# Properties predicted by machine learning for possibly hypothetical materials (not calculations)

CaGeO [Pmn2<sub>1</sub>] | ML-DFT (r2SCAN) | K<sub>0</sub>: 67 GPa
YAs [Fm-3m], (111) surface | ML-r2SCAN+rVV10 | surface energy: 2.0 J m-2
Ca<sub>4</sub>MnTiO<sub>8</sub> [P-1] | ML-r2SCANh | static ε<sub>r</sub>: 27
Sr<sub>2</sub>GaCo<sub>9</sub> [P2/c] | ML-DFT (r2SCAN) | formation enthalpy: 0.1 eV/atom
indium(II) telluride (InTe) [R3m], I atom occupying a Te lattice site (ITe), in the growth that favours it most | ML-r2SCAN+rVV10 with HSE06 band edges (remark: further charges may be stable) | defect formation energy E^f for a mid-gap Fermi level: 0.9 eV
Mg<sub>6</sub>In<sub>2</sub>Pd<sub>3</sub>Rh [P-6] | ML-DFT (r2SCAN) | plasma frequency ω<sub>p</sub>: 5.3 eV
Li2Mo3S4 [P1] | ML-DFT (r2SCAN) | predicted bandgap energy: 1.6 eV
KNbO<sub>3</sub>/LaLu<sub>0.25</sub>Al<sub>0.75</sub>O<sub>3</sub> (substrate: SrTiO<sub>3</sub>(001)) | an ML model of a dielectric-dependent hybrid + SOC (remark: this method failed a lab check) | barrier height for holes going from KNbO<sub>3</sub> to LaAl<sub>0.75</sub>Lu<sub>0.25</sub>O<sub>3</sub>: -0.3 eV
amorphous Zn/Al-doped Y<sub>2</sub>O<sub>3</sub> (11 cation % Zn and 9 cation % Al) | ML-r2SCAN with HSE06's shift (remark: a learned potential made the glass; this method failed a lab check) | predicted Tauc band gap: 4.9 eV
amorphous Ta<sub>15.8</sub>Si<sub>11.7</sub>Ti<sub>6.9</sub>O<sub>44</sub>N<sub>21.7</sub> | ML-DFT (r2SCAN) (remark: a learned potential made the glass) | predicted electronic gap counting tail states: 2.2 eV
AgSr3SbO6 [P21/m] | ML-DFT (r2SCAN) | effective mass of electrons: 0.4 mₑ
Ba<sub>2</sub>BeS<sub>2</sub>F<sub>2</sub> [Ibam] | ML-hybrid DFT (HSE06) | predicted bandgap energy: 4.0 eV
CsCu(OH)<sub>4</sub> [P-1] | ML-hybrid DFT (HSE06) | predicted bandgap energy: 3.8 eV
P-3m1 SnSe2(0001) on F-43m GaSb(110) | ML-r2SCAN+rVV10 with HSE06 band edges | barrier height for holes going from SnSe<sub>2</sub> to GaSb: -1.1 eV
Ag2HgZnF6 [P21/c] | ML-r2SCAN and HSE06 | static ε<sub>r</sub>: 11
amorphous Hf0.7Al0.3O1.85 on InP | ML-r2SCAN with hybrid band edges (remark: a learned potential made the glass; this method failed a lab check) | electron tunneling barrier: 2.8 eV
C222<sub>1</sub> BaNb<sub>2</sub>O<sub>6</sub> (001) on Fm-3m TaC (100) | ML-r2SCAN+rVV10 (remark: this method failed a lab check) | ideal work of separation (W<sub>sep</sub>): 1.2 J m-2
La<sub>6</sub>In<sub>2</sub>Sb [P-62m] | ML-DFT-PBEsol | shear modulus G: 19 GPa
BaSn<sub>6</sub> [P4/nbm], (1 0 1)-oriented surface | ML-DFT (r2SCAN) | WF: 3.7 eV
Pd<sub>3</sub>B–ZnTe (110) interface | ML-r2SCAN with HSE06 band edges (remark: this method failed a lab check) | n-type barrier height: 1.2 eV
Si<sub>0.7</sub>Y<sub>0.3</sub>O<sub>1.85</sub> gate dielectric on SiGe | ML-r2SCAN with hybrid band edges (remark: a learned potential made the glass; this method failed a lab check) | electron tunneling barrier: 3.0 eV
Zn0.3125Cd0.6875Se/In0.625Al0.375P on Al0.375Ga0.625As(001) | ML-HSE06 + SOC (remark: this method failed a lab check) | barrier height for electrons going from Zn<sub>0.3125</sub>Cd<sub>0.6875</sub>Se to In<sub>0.625</sub>Al<sub>0.375</sub>P: 0.8 eV
amorphous silver-indium-germanium-sulfur (36 at.% Ag, 27 at.% In, 22 at.% Ge and 15 at.% S) | ML-r2SCAN+rVV10 (remark: a learned potential made the glass) | energy of formation: 0.0 eV/atom
CuInSiS<sub>4</sub> [I-4], Ge atom occupying an In lattice site (GeIn), in the growth that favours it most | ML-r2SCAN with HSE06 band edges (remark: further charges may be stable) | defect formation energy E^f for a mid-gap Fermi level: 0.6 eV